1. Ruddlesden–Popper Na2La2Ti3O10: ML-hybrid DFT (HSE06) high-frequency dielectric constant 4.41
2. Fm-3m YSb(100) on P-4m2 HgCdTe2(112) [zincblende (110)]: ML-r²SCAN+rVV10 with HSE06 band edges (remark: this method failed a lab check) electron barrier height -0.16 eV
3. Co7Zn [I4/mmm]: ML-DFT (r2SCAN) Drude plasma energy ħΩ_p 6.00 eV
4. MgSc5CuBiAu2 [P31m]: ML-DFT (r2SCAN) rigidity modulus 34.0 GPa